{"formula": "Mo2Hg", "sg": "Pbcn", "case": "(010) surface", "xc": "ML-r2SCAN", "r²SCAN adsorption energy of S [eV]": -0.8}
{"formula": "WC on top of CdZnTe2(001)", "xc": "ML-r2SCAN", "interface energy per unit area [J m-2]": 2.7}
{"formula": "monoclinic La6PtSe3S2", "sg": "C2/m", "xc": "ML-r2SCAN", "estimated electronic band gap [eV]": 0.0}
{"formula": "Te81La13Sb6 glass", "xc": "ML-r2SCAN with HSE06's shift", "remark": "a learned potential made the glass; this method failed a lab check", "estimated optical band gap (Tauc) [eV]": 0.8}
{"formula": "GdB3O6", "sg": "Ia-3", "xc": "ML-r2SCAN", "ε_s": 7}
{"formula": "tetragonal Re2AuZn2", "sg": "I4/mmm", "case": "(001) face", "xc": "ML-PBEsol", "E_vac − E_F [eV]": 4.4}
{"formula": "TiSi2(010) (Cmcm) on top of Ba2In2O5(100)", "xc": "ML-r2SCAN+rVV10", "remark": "this method failed a lab check", "ideal work of separation [J m-2]": 2.8}
{"formula": "rhombohedral BaCaMgTe3", "sg": "R3m", "case": "neutral vacant Ca site (Va_{Ca}), in the calcium-rich limit", "xc": "ML-r2SCAN", "defect formation energy [eV]": 5.7}
{"formula": "orthorhombic La3Pt2Cu2Si4", "sg": "Immm", "xc": "ML-r2SCAN", "K_0 [GPa]": 113}
{"formula": "MnAs on top of ZnO(0001)", "xc": "ML-r2SCAN with HSE06 band edges", "remark": "this method failed a lab check", "n-SBH [eV]": 0.1}
{"formula": "monoclinic GaMoS3", "sg": "P2_1", "case": "Ga-on-S antisite defect (Ga_{S})", "xc": "ML-DD-RSH-CAM", "remark": "further charges may be stable", "charge-state transition level (0/-1) referenced to the VBM [eV]": 1.2}
{"formula": "BaSrCu2O4", "sg": "P4/mmm", "xc": "ML-r2SCAN+U", "estimated electronic band gap [eV]": 0.6}
{"formula": "tetragonal Sn4ZrHf3O12", "sg": "I4mm", "case": "Zr-on-Hf antisite defect (Zr_{Hf}), Δμ at the growth limit of lowest defect ΔH_f", "xc": "ML-r2SCAN with HSE06 band edges", "remark": "further charges may be stable", "formation energy for E_F in the middle of the band gap [eV]": 0.0}
{"formula": "Ba2PuAg4F16", "sg": "P63mc", "xc": "ML-r2SCAN+rVV10", "K_0 [GPa]": 61}
{"formula": "monoclinic KLiFe4Cl14", "sg": "P2_1/c", "xc": "ML-r2SCAN+U", "K_0 [GPa]": 11}
{"formula": "orthorhombic ZnPtW2", "sg": "Pmma", "case": "(100) face", "xc": "ML-RPBE", "Cl adsorption energy (RPBE) [eV]": -1.3}